| compound | symmetry | case | functional | remark | result |
|---|---|---|---|---|---|
| MnCo4In | F-43m | - | ML-DFT-r2SCAN | - | ħω_p 5.5 eV |
| Zr5CP4 | R-3m | - | ML-DFT-PBEsol | - | formation energy -1.3 eV/atom |
| V5Ni6Pd15Pt9 | P-6 | - | ML-DFT-r2SCAN | - | estimated band gap 0.0 eV |
| ZnInSbTe | R3m | V_Te, under the most favorable growth conditions for the defect | ML-r²SCAN+rVV10 with HSE06 band edges | further charges may be stable | defect formation enthalpy with the Fermi energy at midgap 1.8 eV |
| La15Ta2Si9Ag3 | Cmmm | - | ML-DFT-r2SCAN | - | estimated band gap 0.0 eV |
| In(AtO3)2·H2O | P21/c | - | ML-r²SCAN0 | - | static k value 12 |
| (1 0 1) LiMg2IBr2ClF surface | P21/m | - | ML-r²SCAN+rVV10 | - | E_vac − E_VBM 6.6 eV |
| ZnCdSe (Zn fraction 0.4375)/InAlAs (In fraction 0.5) heterojunction, pseudomorphic on InAs(110) | - | - | ML-HSE06 + spin-orbit coupling | this method failed a lab check | electron barrier from Zn0.4375Cd0.5625Se into In0.5Al0.5As 0.2 eV |